Estimates for ideal, clean interfaces

Zr(10-10) (P6$_{3}$/mmc)/RbNdO$_{2}$(10-14) (R-3m) was studied in ML-r²SCAN+rVV10 (remark: this method failed a lab check: work of separation), where its work per unit area to separate the interface into two free surfaces equals 1.3 J/m^2.
Within ML-r²SCAN+rVV10, R-3m NaN3(11-20) on I4/mmm Ca4P2O(110) is found to have a work per unit area to separate the interface into two free surfaces of 0.5 J/m^2.
P63/mmc Ru(10-10) on P42/ncm AuI(001) was studied in ML-r²SCAN+rVV10 (remark: this method failed a lab check: work of separation), where its work per unit area to separate the interface into two free surfaces equals 1.3 J/m^2.
Within ML-r²SCAN+rVV10, LuPd(111) (Pm-3m)/Ti$_{3}$Al(0001) (P6$_{3}$/mmc) is found to have a work per unit area to separate the interface into two free surfaces of 3.1 J/m^2.
Po(100) (Pm-3m)/SrSn(010) (Cmcm) was studied in ML-r²SCAN+rVV10, where its work per unit area to separate the interface into two free surfaces equals 1 J/m^2.
Within ML-r²SCAN+rVV10, W(110) bonded to wolframite-structured InTaO$_{4}$(010) (remark: this method failed a lab check: a work of adhesion's change between two substrates) is found to have a reversible work per unit area to separate the interface into two free surfaces of 2.3 J/m^2.
Within ML-r²SCAN+rVV10, Ca(001) bonded to Ti-terminated aluminium diboride-structured TiB$_{2}$(0001) (remark: this method has passed no lab check, and failed one on pairs that react) is found to have a reversible work per unit area to separate the interface into two free surfaces of 2.1 J/m^2.
V$_{2}$C(110) (Pbcn)/ZrO$_{2}$(110) (Pca2$_{1}$) was studied in ML-r²SCAN+rVV10 (remark: this method failed a lab check: work of separation), where its work per unit area to separate the interface into two free surfaces equals 3.5 J/m^2.
Im-3m Cr(100) on Immm V3B4(001) was studied in ML-r²SCAN+rVV10, where its work per unit area to separate the interface into two free surfaces equals 6.4 J/m^2.
Within ML-r²SCAN+rVV10, Ru(10-11) (P6$_{3}$/mmc)/ZrAl$_{3}$(101) (I4/mmm) is found to have a work per unit area to separate the interface into two free surfaces of 4.4 J/m^2.
Within ML-r²SCAN+rVV10, P63/mmc MnSb(10-10) on P4/mmm NbIr(110) is found to have a work per unit area to separate the interface into two free surfaces of 2.9 J/m^2.
Zr$_{5}$Ge$_{3}$(10-10) (P6$_{3}$/mcm)/Co(110) (Fm-3m) was studied in ML-r²SCAN+rVV10, where its work per unit area to separate the interface into two free surfaces equals 3.8 J/m^2.
Within ML-r²SCAN+rVV10, V$_{3}$Sb(111) (Pm-3n)/Ni$_{5}$Ge$_{3}$(100) (C2) is found to have a work per unit area to separate the interface into two free surfaces of 4.3 J/m^2.
Within ML-r²SCAN+rVV10, Ag(111) on TiO2(110) (brookite structure) (remark: this method failed a lab check: a work of adhesion's change between two substrates) is found to have a reversible work per unit area to separate the interface into two free surfaces of 0.7 J/m^2.
GeTe(100) (Fm-3m)/AuBr(001) (P4$_{2}$/ncm) was studied in ML-r²SCAN+rVV10, where its work per unit area to separate the interface into two free surfaces equals 0.3 J/m^2.
Within ML-r²SCAN+rVV10, Ni$_{3}$Ge(110) (Pm-3m)/RhF$_{3}$(01-12) (R-3c) (remark: this method failed a lab check: work of separation) is found to have a work per unit area to separate the interface into two free surfaces of 2.1 J/m^2.
P63/mmc Ti2GaC(0001) on I-42d CuAlS2(103) was studied in ML-r²SCAN+rVV10 (remark: this method failed a lab check: work of separation), where its work per unit area to separate the interface into two free surfaces equals 3.1 J/m^2.
Os(10-10) (P6$_{3}$/mmc)/Ba$_{3}$In$_{2}$O$_{6}$(001) (I4/mmm) was studied in ML-r²SCAN+rVV10 (remark: this method failed a lab check: work of separation), where its work per unit area to separate the interface into two free surfaces equals 2 J/m^2.
Within ML-r²SCAN+rVV10, Nb$_{5}$Te$_{4}$(110) (I4/m)/Os(10-10) (P6$_{3}$/mmc) is found to have a work per unit area to separate the interface into two free surfaces of 2.5 J/m^2.
NbP(001) (I4$_{1}$md)/ZrO$_{2}$(11-1) (P2$_{1}$/c) was studied in ML-r²SCAN+rVV10 (remark: this method failed a lab check: work of separation), where its work per unit area to separate the interface into two free surfaces equals 2.3 J/m^2.
AuSn(10-11) (P6$_{3}$/mmc)/TiAlN$_{2}$(001) (P4/mmm) [rock salt (100)] was studied in ML-r²SCAN+rVV10, where its work per unit area to separate the interface into two free surfaces equals 1.6 J/m^2.
Within ML-r²SCAN+rVV10, PtO$_{2}$(010) (Pnnm)/CdTe(110) (F-43m) is found to have a work per unit area to separate the interface into two free surfaces of 1.6 J/m^2.
Fm-3m Co(110) on C2/m Ni3Sn4(100) was studied in ML-r²SCAN+rVV10, where its work per unit area to separate the interface into two free surfaces equals 3.4 J/m^2.
Within ML-r²SCAN+rVV10, LaMg(100) (Pm-3m)/SiC(110) (F-43m) (remark: this method failed a lab check: work of separation) is found to have a work per unit area to separate the interface into two free surfaces of 2.8 J/m^2.
Within ML-r²SCAN+rVV10, NiAs(10-10) (P6$_{3}$/mmc)/BeSe(110) (F-43m) (remark: this method failed a lab check: work of separation) is found to have a work per unit area to separate the interface into two free surfaces of 1 J/m^2.
FeAl$_{6}$(001) (Cmcm)/RbHoSe$_{2}$(0001) (R-3m) was studied in ML-r²SCAN+rVV10 (remark: this method failed a lab check: work of separation), where its work per unit area to separate the interface into two free surfaces equals 0.2 J/m^2.
Hf$_{5}$Si$_{3}$(0001) (P6$_{3}$/mcm)/Co(100) (Fm-3m) was studied in ML-r²SCAN+rVV10, where its work per unit area to separate the interface into two free surfaces equals 4.3 J/m^2.
Within ML-r²SCAN+rVV10, Pd(001) on Ta-ended Ta2B(001) (CuAl2 structure) (remark: this method has passed no lab check, and failed one on pairs that react) is found to have a reversible work per unit area to separate the interface into two free surfaces of 5.5 J/m^2.
Within ML-r²SCAN+rVV10, Hf$_{3}$Te$_{2}$(001) (I4/mmm)/LiPb(11-20) (R-3m) is found to have a work per unit area to separate the interface into two free surfaces of 0.4 J/m^2.
Mg$_{3}$NF$_{3}$(100) (Pm-3m)/OsP$_{2}$(101) (Pnnm) was studied in ML-r²SCAN+rVV10, where its work per unit area to separate the interface into two free surfaces equals 1.3 J/m^2.
Within ML-r²SCAN+rVV10, V$_{3}$B$_{2}$(100) (P4/mbm)/Cu$_{3}$Au(100) (Pm-3m) is found to have a work per unit area to separate the interface into two free surfaces of 4.5 J/m^2.
TaB$_{2}$(10-11) (P6/mmm)/Sc$_{3}$InN(110) (Pm-3m) was studied in ML-r²SCAN+rVV10, where its work per unit area to separate the interface into two free surfaces equals 2.4 J/m^2.